Surrogate-model predictions

cubic niobium-tin(100) on monoclinic scandium tantalate (110)
functional: ML-estimated r²SCAN+rVV10
remark: this method failed a lab check: work of separation
W_sep: 1.53 J m-2

hafnium(0001)–yttrium phosphate (100) (zircon type) interface
functional: ML-estimated r²SCAN+rVV10
remark: this method failed a lab check: a work of adhesion's change between two substrates
W_sep: 1.48 J m-2

P63/mmc Ru(10-11) on Im-3m V(110)
functional: ML-estimated r²SCAN+rVV10
W_sep: 6.11 J m-2

cubic YMg(111) on hexagonal vanadium aluminum carbide (0001)
functional: ML-estimated r²SCAN+rVV10
W_sep: 2.71 J m-2